compound; method; remark; formation energy per atom (E_form) [eV/atom]
amorphous Si31Nb30Sc24Y15 oxide; ML-r²SCAN+rVV10; a learned potential made the glass; -3.24
melt-quenched amorphous B0.71La0.29O1.147N0.235; ML-r²SCAN+rVV10; a learned potential made the glass; -2.65
amorphous C79H21 at 2.661 g/cm³; ML-r²SCAN+rVV10; a learned potential made the glass; 0.43
melt-quenched amorphous (La2O3)0.439(HfO2)0.432(PbO)0.129; ML-r²SCAN+rVV10; a learned potential made the glass; -3.55
melt-quenched amorphous (HfO2)0.478(SrO)0.411(Ta2O5)0.067(Nb2O5)0.044; ML-r²SCAN+rVV10; a learned potential made the glass; -3.46
melt-quenched amorphous C77Si11H8N4 (2.179 g/cm3); ML-r²SCAN+rVV10; a learned potential made the glass; 0.41
melt-quenched amorphous Si21Se70S9 (at.%); ML-r²SCAN+rVV10; a learned potential made the glass; -0.25
melt-quenched amorphous (SiO2)0.817(B2O3)0.154(K2O)0.03; ML-r²SCAN+rVV10; a learned potential made the glass; -2.86
melt-quenched amorphous (La2O3)0.472(SiO2)0.4(Nb2O5)0.128; ML-r²SCAN+rVV10; a learned potential made the glass; -3.47
amorphous Al62Sn26Ga12 oxide; ML-r²SCAN+rVV10; a learned potential made the glass; -2.61
amorphous Al69Sc13La11Hf7 oxynitride with 38% N; ML-r²SCAN+rVV10; a learned potential made the glass; -2.61
melt-quenched amorphous (Ta2O5)0.527(BaO)0.473; ML-r²SCAN+rVV10; a learned potential made the glass; -3.18
melt-quenched amorphous (Ta2O5)0.351(BaO)0.649; ML-r²SCAN+rVV10; a learned potential made the glass; -3.22
amorphous Ge52Te31Se17; ML-r²SCAN+rVV10; a learned potential made the glass; 0.02
melt-quenched amorphous (Ta2O5)0.67(Y2O3)0.33; ML-r²SCAN+rVV10; a learned potential made the glass; -3.31
melt-quenched amorphous Nb27Si6Te10Se57 (at.%); ML-r²SCAN+rVV10; a learned potential made the glass; -0.60